{"formula": "RbLiY2S4", "sg": "#63", "xc": "ML-r2SCAN+rVV10 shifted to the HSE06 gap", "predicted onset above band gap [eV]": 0.583}
{"formula": "NaCuBr3", "sg": "#178", "xc": "ML-r2SCAN+rVV10 shifted to the HSE06 gap", "predicted onset above band gap [eV]": 0.063}
{"formula": "Ca3SnS4", "sg": "#25", "xc": "ML-r2SCAN+rVV10 shifted to the HSE06 gap", "predicted onset above band gap [eV]": 0.069}
{"formula": "C12H8Cl5NO", "sg": "#2", "xc": "ML-r2SCAN+rVV10 shifted to the HSE06 gap", "predicted onset above band gap [eV]": 0.069}
{"formula": "LiSrAlH6", "sg": "#163", "xc": "ML-r2SCAN shifted to the HSE06 gap", "predicted onset above band gap [eV]": 0.929}
{"formula": "YRhF6", "sg": "#225", "xc": "ML-r2SCAN shifted to the HSE06 gap", "predicted onset above band gap [eV]": 0.461}
{"formula": "C11H10N2O", "sg": "#9", "xc": "ML-r2SCAN+rVV10 shifted to the HSE06 gap", "predicted onset above band gap [eV]": 0.052}
{"formula": "Ac6Ge3Br4Cl2", "sg": "#139", "xc": "ML-r2SCAN+rVV10 shifted to the HSE06 gap", "predicted onset above band gap [eV]": 0.158}